Predictions of a model fitted to DFT for possibly hypothetical materials

With ML-PBEsol, we obtain for LaGa2N3 (Cmc21) a shear modulus of elasticity of 57 GPa.
Calculations on calcium rhodium silver arsenide (Ca₂Rh₃AgAs₄) (No. 115) with ML-r2SCAN yield an intraband plasma frequency of 3.9 eV.
With ML-r2SCAN+rVV10, we obtain for Hf2 Mn3 Ni18 Sc18 V5 (No. 51) a ΔHf of -0.4 eV per atom.
Calculations on silica with a Hf₃Mg overlayer with ML-r2SCAN (remark: a learned potential made the glass) yield a rigid work of separation of 2.0 J/m².
With ML-r2SCAN, we obtain for the (001) facet of La₅ScCo₃Ni₁₃ intermetallic (No. 123) a workfunction of 2.6 eV.
With ML-r2SCAN, we obtain for amorphous silicon calcium oxynitride (Si₀.₈₈Ca₀.₁₂O₁.₇₄₂N₀.₀₉₂) (remark: a learned potential made the glass) a static dielectric constant of 5.1.
With ML-HSE06, we obtain for Ca4 Ge1 Te5 (No. 166) a predicted electronic band gap of 2.1 eV.
Calculations on tin palladium fluoride (SnPdF₄) (No. 36) with ML-r2SCAN yield an effective hole mass of 3 m₀.
With ML-r2SCAN, we obtain for the (201) surface of PrPt2Si (Pnma) a surface formation energy of 1.2 J/m².
Calculations on a-Zn₀.₆₁Sr₀.₂Ge₀.₁₉Ox with ML-r2SCAN+rVV10 (remark: a learned potential made the glass) yield a formation energy per atom of -1.9 eV per atom.
With ML-r2SCAN, we obtain for NaAgSiS3 (C2221) a total (electronic + ionic) dielectric constant of 9.
With ML-r2SCAN+rVV10, we obtain for hexagonal ruthenium(0001)/cubic SnF₃(111) (remark: this method failed a lab check) a work of separation per unit area of 0.8 J/m².